Surrogate-model predictions for real and hypothetical materials (not calculations)

With ML-DFT-r2SCAN, we obtain for a (111) slab of monoclinic Cd2ScTaO6 (P2_1/c) (from the bulk band edges) an E_vac − E_VBM of 6.95 eV. Calculations on amorphous SiO2-GeO2-P2O5 (molar ratio 54.3:37:8.7) with ML-r²SCAN+rVV10 (remark: a learned potential made the glass) yield an energy of formation ΔEf of -2.42 eV per atom.